Machine-learning estimates, not calculations

Crystal; Space group; System; Functional; Remark; Result
polar orthorhombic HfO2; -; 1NN complex of Al substituting for Hf with an interstitial Fe atom; surrogate HSE06; shallow levels aren't counted; thermodynamic charge transition level (-1/-3) from the valence band 5.59 eV
4H-SiC; P63mc; interstitial Cr beside B at a C site; ML-HSE06; shallow levels aren't counted; transition level above valence band (+2/+1) 0.26 eV
zinc-blende GaAs; F-43m; complex of Cu at a Ga site and an extra, interstitial C atom; ML-predicted HSE06; shallow levels aren't counted; transition level for -1/-2 relative to the VBM 0.96 eV